Predictions of a model fitted to DFT for real and hypothetical materials (not first-principles results):

formula & space group & method & elastic constant C$_{13}$ [GPa] \\
\hline
niobium iridium nitride Nb$_3$IrN & Cmcm & ML-r²SCAN & 184 \\
calcium bismuth thallium selenide CaBiTlSe$_3$ & Cm & ML-r2SCAN+rVV10 & 27 \\
yttrium nickel sulfide Y$_7$Ni$_2$S$_2$ & Imm2 & ML-r²SCAN & 47 \\
Ce-Zn compound CeZn$_4$ & I4/mmm & ML-r²SCAN & 63 \\
Ho6Zr2AlFe8Ag3 & Amm2 & ML-r²SCAN & 62 \\
Y-Mg compound YMg$_2$ & P6/mmm & ML-r²SCAN & 22 \\
Mg2Ga2Se5 & P-3m1 & ML-r2SCAN+rVV10 & 15 \\
scandium hafnium oxide Sc$_4$Hf$_3$O$_{12}$ & P$\bar{1}$ & ML-r²SCAN & 133 \\